Estimated by a model fitted to DFT

With ML-estimated r²SCAN+rVV10, we obtain for Pt<sub>3</sub>Si (11-1) (C2/m) on a FeSe<sub>2</sub> (001) (Pnnm) substrate (remark: this method failed a lab check: work of separation) a work of separation of 2.16 J m-2. With ML-estimated r²SCAN+rVV10, we obtain for SrZrO<sub>3</sub> (110) (Pm-3m) on a CuAlO<sub>2</sub> (01-12) (R-3m) substrate a work of separation of 1.6 J m-2. With ML-estimated r²SCAN+rVV10, we obtain for TaN (11-20) (P-6m2) on an YN (100) (Fm-3m) substrate (remark: this method failed a lab check: work of separation) a work of separation of 2.08 J m-2. Calculations on BN (110) (F-43m) on an AlF<sub>3</sub> (01-12) (R-3c) substrate with ML-estimated r²SCAN+rVV10 yield a work of separation of 0.59 J m-2. With ML-estimated r²SCAN+rVV10, we obtain for Fm-3m SrF2(111) on R-3m NaYS2(0001) a work of separation of 0.42 J m-2. Calculations on K(110) on SiC(110) (zinc blende structure) with ML-estimated r²SCAN+rVV10 (remark: this method failed its lab check) yield a work of separation of 1.03 J m-2. With ML-estimated r²SCAN+rVV10, we obtain for YGe (001) (Cmcm) on a ZrTe<sub>5</sub> (010) (Cmcm) substrate a work of separation of 0.92 J m-2. With ML-estimated r²SCAN+rVV10, we obtain for CoAsS (010) (Pca2<sub>1</sub>) on an AgAuF<sub>4</sub> (100) (I4/mcm) substrate a work of separation of 0.85 J m-2. Calculations on TbMg (110) (Pm-3m) on a ZnF<sub>2</sub> (100) (P4<sub>2</sub>/mnm) substrate with ML-estimated r²SCAN+rVV10 (remark: this method failed a lab check: work of separation) yield a work of separation of 3.21 J m-2. With ML-estimated r²SCAN+rVV10, we obtain for TiRu (111) (Pm-3m) on a TlInTe<sub>2</sub> (100) (I4/mcm) substrate (remark: this method failed a lab check: work of separation) a work of separation of 2.36 J m-2. Calculations on LaAlO<sub>3</sub> (0001) (R-3c) on a SrIn<sub>2</sub>P<sub>2</sub> (0001) (P6<sub>3</sub>/mmc) substrate with ML-estimated r²SCAN+rVV10 yield a work of separation of 1.04 J m-2. With ML-estimated r²SCAN+rVV10, we obtain for Ti<sub>2</sub>AlN (0001) (P6<sub>3</sub>/mmc) on a TiB<sub>2</sub> (10-12) (P6/mmm) substrate a work of separation of 4.49 J m-2.